Learned estimates of DFT results for materials that may not exist

Crystal & Symmetry & System & Method & Result \\
\hline
RuZrTe & P4/nmm, no. 129 & - & ML-r2SCAN & largest local moment 0.62 μ_B \\
Ga$_{5}$Ti$_{3}$Ba & Pmn2$_{1}$, no. 31 & - & ML-r2SCAN & resistivity–mean free path product (ρλ) 34.6 ×10⁻¹⁶ Ω m² \\
Cu$_{2}$Er$_{3}$Tb$_{3}$O$_{12}$ & P2, no. 3 & - & ML-HSE06 & birefringence Δn 0.255 \\
CuCaF$_{5}$ & C2/c, no. 15 & - & ML-r2SCAN and HSE06 & reflectivity below the band gap 0.0515 \\
MgZn2Cd2Si2Ag4S11 & P-1 & at 300 K & ML-r2SCAN+rVV10 & median v$_{g}$ of heat-carrying phonons 1.77 km s⁻¹ \\
WZrSi & P$\bar{6}$2m, no. 189 & - & ML-r2SCAN & resistivity–mean free path product (ρλ) 22.9 ×10⁻¹⁶ Ω m² \\
La6PtRhIr2 & R3 & - & ML-r2SCAN & volume-normalised absorption cross-section of a small spherical particle in water over 400–700 nm 14.8 μm²/μm³ \\
SnAgAl$_{2}$ & Amm2, no. 38 & - & ML-r2SCAN & DOS at E$_{F}$ 0.323 per eV per atom \\
NbTlBr$_{3}$ & C2/c, no. 15 & - & ML-r2SCAN+U+rVV10 & hole DOS mass m$_{dh}$ 6.3 mₑ \\
VNa$_{6}$As$_{2}$ & P$\bar{6}$2m, no. 189 & - & ML-r2SCAN & bulk modulus −V(∂P/∂V) 24 GPa \\
Mo$_{3}$InF$_{12}$ & R$\bar{3}$m, no. 166 & - & ML-r2SCAN shifted to the HSE06 gap with spin–orbit coupling & optical anisotropy Δn in the long-wavelength limit 0.028 \\
C$_{23}$H$_{18}$Ag$_{2}$N$_{12}$ & P1, no. 1 & - & ML-r2SCAN+rVV10 shifted to the HSE06 gap & direct absorption onset at α = 1 μm⁻¹ 3.78 eV \\
AgZrPS5 & P-1 & - & ML-r2SCAN+rVV10 shifted to the HSE06 gap & absorption coefficient at 589 nm from direct transitions 0.1 per μm \\
Cu$_{2}$Ca$_{5}$ & C2/c, no. 15 & - & ML-r2SCAN & max. plasma freq. 3.20 eV \\
Ta5Sn3Pd & P63/mcm & - & ML-r2SCAN & energy of the lowest plasmon mode 18.4 eV \\
C$_{24}$H$_{30}$Dy$_{2}$F$_{18}$P$_{6}$ & P2$_{1}$, no. 4 & - & ML-r2SCAN+rVV10 & volume per atom 10.6 A^3/atom \\
FeSc$_{5}$Sb$_{2}$ & I4/mcm, no. 140 & - & ML-r2SCAN & DOS at the Fermi level 0.544 per eV per atom \\
Y4PdSc2Se & P2/m & - & ML-r2SCAN+rVV10 & bulk modulus −V(∂P/∂V) 59 GPa \\
Li2GeO3 & Cmc21 & - & ML-HSE06 & α$_{e}$ 5.53 Å³ per formula unit \\
zircon-type HfSiO$_{4}$(101)/tetragonal HfO$_{2}$(100), coincidence cell 3 & - & - & ML-r2SCAN+rVV10 & interface dipole -0.14 eV \\
Au$_{6}$Ca$_{5}$Si$_{4}$ & Cm, no. 8 & - & ML-r2SCAN & elastic stiffness constant C$_{66}$ 35.5 GPa \\
CrZnTeO$_{6}$ & P$\bar{3}$1c, no. 163 & - & ML-r2SCAN & spin-wave bandwidth 29 meV \\
Ag$_{2}$In$_{4}$Sc$_{3}$ & C2/m, no. 12 & - & ML-r2SCAN & optical reflectivity R at 633 nm 53.2 % \\
MgTa & P6$_{3}$/mmc, no. 194 & - & ML-r2SCAN & max. plasma freq. 4.79 eV \\
Sn$_{2}$PtNiZr$_{2}$ & Pm, no. 6 & - & ML-r2SCAN & conduction-band density-of-states effective mass 1.45 mₑ \\
AgPdSrAs$_{2}$ & P4/nmm, no. 129 & - & ML-r2SCAN & average acoustic velocity 2.33 km s⁻¹ \\
Ba$_{2}$Rb$_{2}$O$_{3}$ & C2/m, no. 12 & - & ML-r2SCAN+rVV10 and r2SCAN & elastic stiffness constant C$_{44}$ 12.2 GPa \\
OsCu$_{2}$Br$_{6}$ & R$\bar{3}$, no. 148 & - & ML-r2SCAN+rVV10 & volume per atom 24.6 A^3/atom \\
Ag$_{3}$Si$_{2}$ & R$\bar{3}$m, no. 166 & - & ML-r2SCAN & cohesive energy 3.38 eV per atom \\
Rb2TiO3 & Pnma & - & ML-r2SCAN & vibrational free energy at 298 K 3 meV atom⁻¹ \\
Ca$_{5}$TaV$_{4}$ & P4/mmm, no. 123 & - & ML-r2SCAN & hyperbolic spectral bandwidth Δ(ħω) 0.000 eV \\
AlBiCu$_{2}$Se$_{4}$ & I$\bar{4}$, no. 82 & - & ML-r2SCAN shifted to the HSE06 gap & static refractive index n(0) 3.12 \\